Surrogate-model predictions

[ML-r2SCAN+rVV10] cubic ThSe(100) deposited on cubic PbTe(100) (remark: this method failed a lab check: work of separation): W_sep = 0.9 J/m2
[ML-r2SCAN+rVV10] Ru(0001) on orthorhombic perovskite-type CaZrO3(001) (remark: this method failed a lab check: a work of adhesion's change between two substrates): W_sep = 1.72 J/m2
[ML-r2SCAN+rVV10] tetragonal V8N(100) deposited on hexagonal MoP(0001): W_sep = 5.83 J/m2
[ML-r2SCAN+rVV10] cubic CdSe(110) deposited on cubic NaI(110): W_sep = 0.52 J/m2
[ML-r2SCAN+rVV10] tetragonal GdVO4(110) deposited on tetragonal Sr4As2O(001): W_sep = 0.78 J/m2
[ML-r2SCAN+rVV10] cubic VRh3(100) deposited on cubic ZrN(100): W_sep = 3.26 J/m2
[ML-r2SCAN+rVV10] cubic PdCu3(100) deposited on cubic ThN(111): W_sep = 3.69 J/m2
[ML-r2SCAN+rVV10] Ni(001) on Mo2B(101) (CuAl2 structure) (remark: this method has passed no lab check, and failed one on pairs that react): W_sep = 4.72 J/m2
[ML-r2SCAN+rVV10] Fm-3m Th(111) on P-3m1 CaMg2Sb2(0001) (remark: this method failed a lab check: work of separation): W_sep = 1.24 J/m2
[ML-r2SCAN+rVV10] F-43m AlP(110) on Pnma CaSnO3(001): W_sep = 2.18 J/m2
[ML-r2SCAN+rVV10] hexagonal Lu(10-10) deposited on cubic YH2(110): W_sep = 2.55 J/m2
[ML-r2SCAN+rVV10] tetragonal Rb2CaH4(001) deposited on hexagonal BaAgP(10-10): W_sep = 0.66 J/m2
[ML-r2SCAN+rVV10] cubic CoGa(110) deposited on cubic TaIr3(100): W_sep = 4.75 J/m2
[ML-r2SCAN+rVV10] monoclinic TaSe3(10-2) deposited on cubic KI(110) (remark: this method failed a lab check: work of separation): W_sep = 0.2 J/m2
[ML-r2SCAN+rVV10] cubic ThN(100) deposited on cubic Fe4N(100): W_sep = 3.26 J/m2
[ML-r2SCAN+rVV10] trigonal Nd2O3(0001) deposited on rhombohedral RbErS2(0001): W_sep = 0.21 J/m2